Output of a DFT surrogate

At the ML-r²SCAN+U level, monoclinic FeSeF₇ [C2/c] shows a hole effective mass of 5.9 m₀.

At the ML-r²SCAN+rVV10 with HSE06 band edges level, fluorine substituting for sulfur (F_S) in rhombohedral InS (indium monosulfide) [R3m] (defect formation energy minimized over growth conditions) (remark: further charges may be stable) shows a defect formation enthalpy with the Fermi energy at midgap of 0.94 eV.

At the ML-r2SCAN meta-GGA level, I in Ag at 550 K shows a grain-boundary segregation free energy ΔG_seg of -0.64 eV.

According to ML-HSE06+SOC, the In₀.₆₈₇₅Ga₀.₃₁₂₅As/AlAs heterojunction, (001) orientation, at the in-plane lattice constant of InP (remark: this method failed a lab check) has a conduction band lineup (AlAs measured from In₀.₆₈₇₅Ga₀.₃₁₂₅As) of 0.72 eV.

According to ML-HSE06 hybrid DFT, cubic BaRa₇Zn₄W₄O₂₄ [Fm-3m] has a predicted electronic band gap of 4.29 eV.

According to ML-HSE06 hybrid DFT, tetragonal Rb₂NaNiF₆ [I4/mmm] has an optical dielectric constant of 2.29.

According to ML-r²SCAN+rVV10 with HSE06 band edges, MgS(100) (Fm-3m) covered by AuZn(100) (Pm-3m), fit 2 (remark: this method failed a lab check) has an n-type Schottky barrier height of 1.31 eV.

According to ML-r2SCAN meta-GGA, orthorhombic K₂IrBr₅·H₂O [Pnma] has a bulk elastic modulus of 14.8 GPa.